# Properties predicted by machine learning for materials that may not exist

ML-r2SCAN+rVV10 with HSE06 band edges gives monolayer WSi2N4 on graphite (remark: this method failed a lab check) an electron barrier height of 1.62 eV.
ML-r2SCAN+rVV10 with HSE06 band edges predicts that 1L-WS$_{2}$ contacted by TaC(100) (remark: this method failed a lab check) has an electron barrier height of 0.22 eV.
ML-r2SCAN+rVV10 with HSE06 band edges gives 1L-WSe$_{2}$ contacted by WSi$_{2}$(110) (remark: this method failed a lab check) an electron barrier height of 0.63 eV.
ML-r2SCAN+rVV10 with HSE06 band edges predicts that 1L-TiS$_{3}$ contacted by VSe$_{2}$ (remark: this method failed a lab check) has an electron barrier height of 0.55 eV.
ML-r2SCAN+rVV10 with HSE06 band edges predicts that 1L-SnO contacted by NiAl(110) (remark: this method failed a lab check) has an electron barrier height of 1.41 eV.
ML-r2SCAN+rVV10 with HSE06 band edges predicts that 1L-SnO contacted by Au(110) (remark: this method failed a lab check) has an electron barrier height of 1.60 eV.
ML-r2SCAN+rVV10 with HSE06 band edges predicts that 1L-α-In$_{2}$Se$_{3}$ (octahedral In down) contacted by Mo(110) (remark: this method failed a lab check) has an electron barrier height of 0.19 eV.
ML-r2SCAN+rVV10 with HSE06 band edges gives 1L-arsenene contacted by Zn(10$\bar{1}$0) (remark: this method failed a lab check) an electron barrier height of 0.74 eV.
ML-r2SCAN+rVV10 with HSE06 band edges gives monolayer WSSe (S side down) on Au(110) (remark: this method failed a lab check) an electron barrier height of 0.48 eV.
ML-r2SCAN+rVV10 with HSE06 band edges gives 1L-MoSi$_{2}$N$_{4}$ contacted by Ag(100) (remark: this method failed a lab check) an electron barrier height of 0.09 eV.
ML-r2SCAN+rVV10 with HSE06 band edges predicts that 1L-arsenene contacted by Sn(101) (remark: this method failed a lab check) has an electron barrier height of 0.70 eV.
ML-r2SCAN+rVV10 with HSE06 band edges gives 1L-GaS contacted by RuAl(110) (remark: this method failed a lab check) an electron barrier height of 0.89 eV.
ML-r2SCAN+rVV10 with HSE06 band edges gives 1L-α-In$_{2}$Se$_{3}$ (octahedral In down) contacted by Ni(111) (remark: this method failed a lab check) an electron barrier height of -0.32 eV.
ML-r2SCAN+rVV10 with HSE06 band edges predicts that 1L-WSSe (Se side down) contacted by Ti$_{2}$CCl$_{2}$ (remark: this method failed a lab check) has an electron barrier height of 1.45 eV.
ML-r2SCAN+rVV10 with HSE06 band edges predicts that 1L-α-In$_{2}$Se$_{3}$ (tetrahedral In down) contacted by PdTe$_{2}$ (remark: this method failed a lab check) has an electron barrier height of 0.70 eV.
ML-r2SCAN+rVV10 with HSE06 band edges gives monolayer Bi2Se3 on NbN(100) (remark: this method failed a lab check) an electron barrier height of -0.86 eV.
ML-r2SCAN+rVV10 with HSE06 band edges predicts that 1L-Bi$_{2}$Te$_{3}$ contacted by PtTe$_{2}$ (remark: this method failed a lab check) has an electron barrier height of -0.56 eV.
ML-r2SCAN+rVV10 with HSE06 band edges gives monolayer antimonene on CuS2 (remark: this method failed a lab check) an electron barrier height of 1.01 eV.
ML-r2SCAN+rVV10 with HSE06 band edges predicts that monolayer TiS3 on ZrC(100) (remark: this method failed a lab check) has an electron barrier height of 0.17 eV.
ML-r2SCAN+rVV10 with HSE06 band edges gives monolayer ZrSe2 on PtTe2 (remark: this method failed a lab check) an electron barrier height of 0.23 eV.
ML-r2SCAN+rVV10 with HSE06 band edges gives 1L-MoSSe (S side down) contacted by TiN(110) (remark: this method failed a lab check) an electron barrier height of 0.31 eV.
ML-r2SCAN+rVV10 with HSE06 band edges gives 1L-HfSe$_{2}$ contacted by Ir(111) (remark: this method failed a lab check) an electron barrier height of 0.43 eV.
ML-r2SCAN+rVV10 with HSE06 band edges gives 1L-ZrSe$_{3}$ contacted by PtTe$_{2}$ (remark: this method failed a lab check) an electron barrier height of 0.40 eV.
ML-r2SCAN+rVV10 with HSE06 band edges gives 1L-BiOBr contacted by Cu$_{3}$Au(111) (remark: this method failed a lab check) an electron barrier height of -0.33 eV.
ML-r2SCAN+rVV10 with HSE06 band edges gives 1L-WSe$_{2}$ contacted by VTe$_{2}$ (remark: this method failed a lab check) an electron barrier height of 1.30 eV.
ML-r2SCAN+rVV10 with HSE06 band edges gives 1L-h-BN contacted by NbS$_{2}$ (remark: this method failed a lab check) an electron barrier height of 3.93 eV.
ML-r2SCAN+rVV10 with HSE06 band edges gives 1L-HfS$_{2}$ contacted by Au(100) (remark: this method failed a lab check) an electron barrier height of 0.33 eV.
ML-r2SCAN+rVV10 with HSE06 band edges gives 1L-GaS contacted by Zr(0001) (remark: this method failed a lab check) an electron barrier height of 1.69 eV.
ML-r2SCAN+rVV10 with HSE06 band edges gives 1L-ZrNCl contacted by Cu(111) (remark: this method failed a lab check) an electron barrier height of 0.20 eV.
ML-r2SCAN+rVV10 with HSE06 band edges predicts that monolayer MoSSe (Se side down) on TaC(100) (remark: this method failed a lab check) has an electron barrier height of 0.38 eV.
ML-r2SCAN+rVV10 with HSE06 band edges gives monolayer BiOBr on Ti(0001) (remark: this method failed a lab check) an electron barrier height of -0.28 eV.
ML-r2SCAN+rVV10 with HSE06 band edges predicts that monolayer HfSe2 on Cd(10-10) (remark: this method failed a lab check) has an electron barrier height of 0.20 eV.